Estimated by a model fitted to DFT

{"formula": "Fm-3m NaBr(100) on I-42m Cu2CdSiTe4(001)", "xc": "ML-estimated r2SCAN+rVV10", "work of separation [J m-2]": 0.32}
{"formula": "B2 ErMg (110) on top of rhombohedral KLaO₂ (101̄4)", "xc": "ML-estimated r2SCAN+rVV10", "remark": "this method failed a lab check: work of separation", "work of separation [J m-2]": 0.93}
{"formula": "interface between Ni (111) and Al-terminated Ti₂AlN (0001)", "xc": "ML-estimated r2SCAN+rVV10", "remark": "this method has passed no lab check, and failed one on pairs that react", "work of separation [J m-2]": 4.45}
{"formula": "cubic V₃Ge (100) on top of CsCl-type SmRh (110)", "xc": "ML-estimated r2SCAN+rVV10", "work of separation [J m-2]": 3.17}
{"formula": "P6/mmm BaAg5(0001) on Fddd TiGe2(010)", "xc": "ML-estimated r2SCAN+rVV10", "work of separation [J m-2]": 1.76}
{"formula": "cubic TbHg (100) on top of tetragonal Ta₂Ni (110)", "xc": "ML-estimated r2SCAN+rVV10", "work of separation [J m-2]": 3.73}
{"formula": "Pbcn W2C(101) on Pm-3n Mo3Ga(111)", "xc": "ML-estimated r2SCAN+rVV10", "work of separation [J m-2]": 5.3}
{"formula": "cubic Tl₂PtCl₆ (111) on top of trigonal ZrSe₂ (0001)", "xc": "ML-estimated r2SCAN+rVV10", "work of separation [J m-2]": 0.27}
{"formula": "tetragonal PtS (100) on top of InSe (0001) [P6̄m2]", "xc": "ML-estimated r2SCAN+rVV10", "work of separation [J m-2]": 0.67}
{"formula": "rhombohedral LiPb (011̄2) on top of tetragonal CuAlSe₂ (101)", "xc": "ML-estimated r2SCAN+rVV10", "remark": "this method failed a lab check: work of separation", "work of separation [J m-2]": 0.59}
{"formula": "Pm-3m LaSn3(100) on Fm-3m Ni(111)", "xc": "ML-estimated r2SCAN+rVV10", "work of separation [J m-2]": 2.92}
{"formula": "C2/m Ni3Sn4(20-1) on Ibam V6Si5(010)", "xc": "ML-estimated r2SCAN+rVV10", "work of separation [J m-2]": 3.15}